Provenance: each value below was estimated by a machine-learned model emulating the named method, and none was calculated or measured. Some random noise has been added.

Using estimated r2SCAN, we find that the relaxed separation energy per unit area for Ru(0001) deposited over an amount of C equivalent to 2/3 ML on MoO2(100) (tugarinovite structure) (remark: not checked against measurements) is 1.04 J/m².
The estimated HSE06 value of the sequential binding energy (energy with which the preformed neutral cluster holds one further neutral interstitial) for an interstitial Li atom trapped by a complex of one vacancy and three N on adjoining lattice sites in silicon is 2.0 eV.
Density functional theory with estimated r2SCAN puts the energy of segregation (dopant at the optimal interface site minus dopant in the semiconductor) for P on a host lattice site at the boundary between Si(111) and a film of CrGe (remark: an idealized interface) at -1.1 eV.
For a vacant site bordered by two Te and one Be in substitutional positions in Si (Fd-3m) (remark: all defects neutral), we find the estimated HSE06 overall binding energy to be about 7.45 eV.
Based on estimated HSE06, the binding energy (separated minus paired, all defects neutral) for an interstitial Li atom directly beside a substitutional W atom in Si is estimated at 1.6 eV.
Density functional theory with estimated r2SCAN puts the interfacial segregation energy (energy at the preferred interface site, taking the semiconductor interior as zero) for the Cr/Ge(111) interface with an extra W atom between lattice sites (remark: an idealized interface) at about -3.25 eV.
If estimated r2SCAN+rVV10 is used for In(101) in contact with B-ended MgB2(0001) (aluminium diboride structure) across an interface containing 9.5 atoms/nm² of Cr (remark: this method has passed no lab check, and failed one on pairs that react), the resulting film-substrate work of separation (including relaxation, with the impurity remaining on the surface where it is more stable) is 2.7 J/m2.
The estimated HSE06 data give the attachment energy (one extra neutral interstitial joining a neutral cluster, positive if bound) for silicon containing interstitial Sc attached to the NV complex as 4.2 eV.
